{"formula": "Au6 Cu19 Ni8 S21(10-14) surface", "sg": "No. 166", "xc": "ML-r²SCAN+rVV10", "work function Φ [eV]": 5.38}
{"formula": "Cs3RbGe4S10", "sg": "P4/nmm", "xc": "ML-r2SCAN", "ε_∞ (r2SCAN)": 3.71}